Machine-learning estimates, not calculations

| Formula | Space group | Case | Functional | Migration barrier [eV] |
|---|---|---|---|---|
| TiSi2 | Fddd | La migration by the vacancy mechanism, C54, on Si's site, paired with a vacancy of Si | ML-predicted DFT (r2SCAN) | 2.08 |
| orthorhombic N2OSi2 | - | sulfur diffusing interstitially, +1 charge state | ML-DFT (r2SCAN) | 0.7 |
| rhombohedral AlLaO3 | - | hafnium diffusing interstitially, +4 charge state | ML-estimated DFT (r2SCAN) | 2.87 |
| fluorite-type CoSi2 | - | diffusion of the Sn_{Si}-v_{Si} complex | ML-predicted DFT (r2SCAN) | 2.12 |
| wurtzite BeO | - | germanium diffusing interstitially, +4 charge state | estimated DFT (r2SCAN) | 2.58 |
| SiC | F-43m | N migration by the interstitial mechanism, 3C, charge -1 | ML-estimated DFT (r2SCAN) | 2.34 |
| WSe2 | P63/mmc | Cr migration by the interstitial mechanism, bulk 2H, charge +1 | surrogate DFT (r2SCAN) | 1.05 |
| ordered zinc-blende As2GaIn | - | titanium diffusing interstitially, +1 charge state | estimated DFT (r2SCAN) | 0.96 |
| wurtzite GaN | - | bismuth diffusing interstitially, +5 charge state | estimated DFT (r2SCAN) | 2.18 |
| bixbyite O3Sc2 | - | diffusion of the Ca_{Sc}-v_{Sc} complex, -4 charge state | ML-hybrid DFT (HSE06) | 2.48 |
| zinc-blende CdTe | - | tin diffusing interstitially, neutral | surrogate hybrid DFT (HSE06) | 0.67 |
| θ-Al2O3 | - | tantalum diffusing interstitially, neutral | estimated hybrid DFT (HSE06) | 0.72 |
| anatase O2Ti | - | platinum diffusing interstitially, neutral | surrogate DFT (r2SCAN) | 1.28 |
| ZnSe | F-43m | Ta migration by the interstitial mechanism, zinc-blende, charge +1 | surrogate DFT (r2SCAN) | 1.18 |
| zircon-type HfO4Si | - | germanium diffusing interstitially, +2 charge state | ML-estimated DFT (r2SCAN) | 0.82 |
| zinc-blende TeZn | - | tin diffusing interstitially, +2 charge state | ML-predicted hybrid DFT (HSE06) | 1.09 |